Estimates for ideal, clean interfaces

compound & method & remark & result \\
\hline
tantalum(110) deposited on Mg-terminated potassium magnesium fluoride (001) (cubic perovskite type) & ML-predicted r²SCAN+rVV10 & this method failed a lab check: a work of adhesion's change between two substrates & ideal work of separation (W_sep) 0.6 J/m2 \\
rhombohedral KErTe2(10-11)/trigonal BaMg2Sb2(0001) interface & ML-predicted r²SCAN+rVV10 & - & separation work 0.4 J/m2 \\
monoclinic Ga4GeO8(001)/cubic TiPtGe(110) interface & ML-predicted r²SCAN+rVV10 & - & separation work 2.4 J/m2 \\
W5Si3-type pentavanadium trisilicide (110)/cubic lanthanum monotelluride (100) interface & ML-predicted r²SCAN+rVV10 & - & separation work 1.9 J/m2 \\
tetragonal Hf3Te2(001)/rhombohedral nickel subsulfide (01-12) interface & ML-predicted r²SCAN+rVV10 & - & separation work 1 J/m2 \\
tetragonal niobium phosphide (001)/monoclinic neodymium phosphate (010) interface & ML-predicted r²SCAN+rVV10 & this method failed a lab check: work of separation & separation work 1.5 J/m2 \\
rhombohedral Al6Ge5(10-11)/columbite-type magnesium niobate (100) interface & ML-predicted r²SCAN+rVV10 & - & separation work 1.5 J/m2 \\
hexagonal rhenium(0001)/monoclinic cobalt monogermanide (100) interface & ML-predicted r²SCAN+rVV10 & - & separation work 4.1 J/m2 \\
tetragonal NbPd3(001)/tetragonal HgCdTe2(100) [zincblende (110)] interface & ML-predicted r²SCAN+rVV10 & this method failed a lab check: work of separation & separation work 2.1 J/m2 \\
P-3m1 Sb2Te(0001) on P63/mmc SrIn2P2(0001) & ML-predicted r²SCAN+rVV10 & this method failed a lab check: work of separation & separation work 1.2 J/m2 \\
cubic niobium-germanium(111)/trigonal calcium magnesium nitride (0001) interface & ML-predicted r²SCAN+rVV10 & this method failed a lab check: work of separation & separation work 2.4 J/m2 \\
L12 NbRh3(100)/hexagonal technetium(10-10) interface & ML-predicted r²SCAN+rVV10 & - & separation work 5.3 J/m2 \\